Hg2Al2Te3Se in C2, at 300 K
functional: ML-r²SCAN+rVV10
isotopically pure lattice thermal conductivity: 0.7 W/(m K)